Machine-learning estimates, not calculations

| compound | space group | system | functional | remark | result |
|---|---|---|---|---|---|
| CaF2 | Fm-3m | 1NN complex of one Hf atom in place of a host Ca atom with one Mo atom in place of a host Ca atom | ML-HSE06 | - | binding energy of the complex formed via Hf_Ca(+2) + Mo_Ca(+1) → Hf_Ca–Mo_Ca(+3) -0.46 eV |
| zinc-blende SiGe | F-43m | H-on-Si substitution in the first coordination shell of substitutional Ga on the Ge site, an ordered alloy | surrogate HSE06 | shallow levels aren't counted | (-2/-3) level measured from the valence band maximum 0.97 eV |
| β-Ga2O3 | C2/m | interstitial iron next to an extra, interstitial lithium atom | estimated HSE06 | shallow levels aren't counted | +2/+1 charge-state transition energy above the VBM 3.29 eV |
| ZnS | - | diffusing Ni interstitials with charge +2, zinc-blende | ML-r2SCAN | - | migration energy 0.73 eV |
| alpha-Al2O3 | R-3c | Fe_Al-Fe_Al complex | surrogate HSE06 | - | complex binding energy for total charge -4 -0.81 eV |
| monoclinic HfO2 | P21/c | single As atom replacing Hf next to W occupying one Hf site | ML-predicted HSE06 | shallow levels aren't counted | transition level above valence band (-3/-4) 5.51 eV |
| HfZrO4 | Pc | In_Zr substitutional defect with a single P atom replacing Hf as its nearest neighbour, an ordered alloy | estimated HSE06 | shallow levels aren't counted | +1/0 level below the conduction band minimum 4.93 eV |
| wurtzite GaN | P63mc | B on Ga's site next to Lu on Ga's site | ML-HSE06 | - | binding energy (positive if they attract) (between neutral defects) 0.3 eV |
| zinc-blende GaAs | F-43m | complex of Mn on the Ga site and substitutional P on the Ga sublattice | ML-HSE06 | - | neutral binding energy 1.08 eV |
| ZnTe | F-43m | nearest-neighbor pair of a zinc vacancy and substitutional aluminum on the zinc sublattice | ML-HSE06 | shallow levels aren't counted | transition level above valence band (+1/0) 0.07 eV |
| silicon | - | S substituting for Si paired with an extra, interstitial Ni atom | surrogate HSE06 | shallow levels aren't counted | E(+1/0) − E_VBM 0.68 eV |
| InGaZnO$_{4}$ | P2/m | Na substituting for Ga paired with interstitial vanadium, ordered alloy | ML-estimated hybrid DFT (HSE06) | shallow levels aren't counted | (+2/+1) double donor level below the conduction band 2.89 eV |
| rutile SnO2 | P42/mnm | nearest-neighbor pair of a Mn_i interstitial and a silicon atom occupying a tin site | surrogate HSE06 | shallow levels aren't counted | transition level above valence band (+3/+2) 1.43 eV |
| cubic Sc2O3 | Ia-3 | La_Sc-Sb_Sc pair | ML-HSE06 | - | binding energy associated with La_Sc(0) + Sb_Sc(-2) → La_Sc–Sb_Sc(-2) 0.32 eV |
| wurtzite AlN | - | Ti_Al-Cl_i complex | surrogate HSE06 | - | binding energy (positive if they attract) (Ti_Al(-1) + Cl_i(-1) → Ti_Al–Cl_i(-2)) 0.56 eV |
| rock-salt TiN | - | Si_N with a neighbouring V_N | estimated r2SCAN | - | long-range migration barrier 4 eV |
| cubic CdTe | - | one Br atom in place of a host Te atom with the Cl-on-Te substitution as its nearest neighbour | ML-estimated HSE06 | - | fixed-charge binding energy (q = 0) 0.1 eV |
| bulk hexagonal BN | - | Y-on-B substitution and C substituting for N on neighbouring sites | estimated HSE06 | shallow levels aren't counted | transition level above valence band (0/-1) 3.01 eV |
| cubic BAs | - | vacant boron site paired with a Li_i interstitial | ML-predicted HSE06 | shallow levels aren't counted | -1/-2 charge-state transition energy above the VBM 0.81 eV |
| monoclinic ZrO2 | P21/c | nearest-neighbour configuration of the Si-on-O substitution and a single Co interstitial | ML-estimated HSE06 | shallow levels aren't counted | thermodynamic charge transition level (-1/-2) from the valence band 4.48 eV |
| rock-salt MgO | - | substitutional Sn on the Mg site next to Sb substituting for Mg | estimated HSE06 | - | E_B (neutral) 0.57 eV |
| diamond-cubic Ge | Fd-3m | single Na interstitial directly beside W on the Ge sublattice | estimated HSE06 | shallow levels aren't counted | location of ε(+1/0) above the valence band edge 0.75 eV |
| c-In2O3 | - | Si at a site normally held by In and the Cu_In substitutional defect side by side | ML-HSE06 | shallow levels aren't counted | position of the +2/+1 level above the VBM 0.31 eV |
| orthorhombic Si2N2O | - | vacancy of N next to a vacancy of N | ML-estimated HSE06 | - | fixed-charge binding energy (q = -1) 1.31 eV |